Machine-learning estimates, not calculations

formula; functional; remark; work of separation [J/m²]
CaMoO4 (112)/KSmS2 (0001); estimated r2SCAN+rVV10; -; 0.33
TaN (11-20) (P-62m)/InN (11-20); estimated r2SCAN+rVV10; this method failed a lab check: work of separation; 1.01
F-43m BP(110) on Fm-3m Mg2Si(110); estimated r2SCAN+rVV10; -; 1.62
Cmcm ScSi(010) on Pnma Cr3C(010); estimated r2SCAN+rVV10; -; 3.6
SrMoO4 (001)/InPO4 (011); estimated r2SCAN+rVV10; -; 1.17
PaN (100)/Cr3C (011); estimated r2SCAN+rVV10; -; 3.45
R-3m PdCoO2(0001) on Fm-3m K2SnCl6(100); estimated r2SCAN+rVV10; this method failed a lab check: work of separation; 0.74
Ir3Ge7 (110)/Mg2Si (110); estimated r2SCAN+rVV10; this method failed a lab check: work of separation; 1.84